Surrogate-model predictions

silicon, Se on Si's site next to interstitial K
functional: ML-HSE06
binding energy of the 0 complex: 0.56 eV

HfO2 in Pca21, Na at a site normally held by Hf immediately neighbouring Zr substituting for Hf
functional: ML-HSE06
complex binding energy for total charge -1: 0.06 eV

alpha-quartz SiO2 in P3221, first-neighbour pair formed by the O interstitial and the K_Si substitutional defect
functional: estimated HSE06
binding energy (positive if they attract) (K_Si(+1) + O_i(+1) → K_Si–O_i(+2)): 2.45 eV

monoclinic Ga2O3, single Zr atom replacing Ga with the Ni_i defect as its nearest neighbour
functional: ML-HSE06
neutral binding energy: 0.07 eV